Estimated by a model fitted to DFT

ML-r²SCAN+rVV10 run on Pm-3m Cu3Au(111) with a Fd-3m TiW(111) [bcc (111)] overlayer finished: ideal work of separation = 3.37 J/m2
ML-r²SCAN+rVV10 run on P63/mmc Nb2AlC(0001) on I4/mcm CoSn2(101) finished: ideal work of separation = 3.46 J/m2
ML-r²SCAN+rVV10 run on Rh(001)/LiYF4(112) interface (remark: this method failed a lab check: a work of adhesion's change between two substrates) finished: ideal work of separation = 0.62 J/m2
ML-r²SCAN+rVV10 run on C2/c BiO2(100) with an I4/m Hf5Te4(110) overlayer (remark: this method failed a lab check: work of separation) finished: ideal work of separation = 1.5 J/m2
ML-r²SCAN+rVV10 run on R-3m PtCoO2(0001) with a Pnnm Zr2Se(100) overlayer finished: ideal work of separation = 4.53 J/m2
ML-r²SCAN+rVV10 run on R-3m Y2C(0001) on Pm-3m ZrIr3(111) finished: ideal work of separation = 3.57 J/m2
ML-r²SCAN+rVV10 run on Im-3m Mo(111) on P6222 NbGe2(0001) finished: ideal work of separation = 3.89 J/m2
ML-r²SCAN+rVV10 run on I41md TaAs(001) on P-3m1 SiTe2(10-10) finished: ideal work of separation = 3.18 J/m2
ML-r²SCAN+rVV10 run on Fm-3m Pt(111) on Pm-3m TlCl(100) (remark: this method failed a lab check: work of separation) finished: ideal work of separation = 0.82 J/m2
ML-r²SCAN+rVV10 run on I4/mcm TiSb2(101) on Pbam Ru5Si3(010) finished: ideal work of separation = 2.85 J/m2
ML-r²SCAN+rVV10 run on Pnma Fe3C(010) with a Cmcm VB(010) overlayer finished: ideal work of separation = 5.47 J/m2
ML-r²SCAN+rVV10 run on Fm-3m Ir(100) with a Fd-3m HfMo2(100) overlayer finished: ideal work of separation = 6.38 J/m2
ML-r²SCAN+rVV10 run on Sr(001) on Ta-ended Ta2N(0001) (ε-Fe2N structure) (remark: this method has passed no lab check, and failed one on pairs that react) finished: ideal work of separation = 1.85 J/m2
ML-r²SCAN+rVV10 run on P-3m1 La2O2S(0001) with a Cmcm La3TaO7(110) overlayer finished: ideal work of separation = 0.95 J/m2
ML-r²SCAN+rVV10 run on P-31c Ti3O(0001) on P6/mmm NbB2(0001) finished: ideal work of separation = 8.08 J/m2
ML-r²SCAN+rVV10 run on Pm-3m Cu3Au(100) with a P63/mmc Os(10-11) overlayer finished: ideal work of separation = 4.9 J/m2